{"compound": "amorphous 53.6La₂O₃-40ZrO₂-6.4Ta₂O₅ (mol%)", "method": "ML-DFT (r2SCAN)", "remark": "a learned potential made the glass", "ε_s": 25.4}
{"compound": "amorphous Ge19As17Te49S15", "method": "ML-DFT (r2SCAN)", "remark": "a learned potential made the glass", "ε_s": 19.0}
{"compound": "amorphous Ge₁₆P₂₇Se₃₆S₂₁", "method": "ML-DFT (r2SCAN)", "remark": "a learned potential made the glass", "ε_s": 8.3}
{"compound": "amorphous 60.6HfO₂-21.2Al₂O₃-18.2TiO₂ (mol%)", "method": "ML-DFT (r2SCAN)", "remark": "a learned potential made the glass", "ε_s": 16.6}
{"compound": "amorphous 68.4SiO₂-26.3BaO-5.3Y₂O₃ (mol%)", "method": "ML-DFT (r2SCAN)", "remark": "a learned potential made the glass", "ε_s": 8.4}
{"compound": "amorphous Si69La31 oxynitride with 73% N", "method": "ML-DFT (r2SCAN)", "remark": "a learned potential made the glass", "ε_s": 14.7}
{"compound": "amorphous 71HfO₂-16.1In₂O₃-12.9Sc₂O₃ (mol%)", "method": "ML-DFT (r2SCAN)", "remark": "a learned potential made the glass", "ε_s": 18.7}
{"compound": "amorphous Si₀.₇₁Zr₀.₂₉O₀.₃₄₈N₁.₁₀₁", "method": "ML-DFT (r2SCAN)", "remark": "a learned potential made the glass", "ε_s": 13.0}
{"compound": "amorphous 44.8HfO₂-40.2ZrO₂-9.8Al₂O₃-5.2Sc₂O₃ (mol%)", "method": "ML-DFT (r2SCAN)", "remark": "a learned potential made the glass", "ε_s": 19.3}
{"compound": "amorphous As₃₆In₂₆Si₂₅Se₁₃", "method": "ML-DFT (r2SCAN)", "remark": "a learned potential made the glass", "ε_s": 18.9}
{"compound": "amorphous 45.2In₂O₃-28.7Ga₂O₃-12.2ZnO-13.9GeO₂ (mol%)", "method": "ML-DFT (r2SCAN)", "remark": "a learned potential made the glass", "ε_s": 14.0}
{"compound": "amorphous 37.9In₂O₃-62.1HfO₂ (mol%)", "method": "ML-DFT (r2SCAN)", "remark": "a learned potential made the glass", "ε_s": 17.7}